According to ML-r2SCAN, BaMg2Ag2Sc2 in R-3m has a bulk modulus of 39.9 GPa.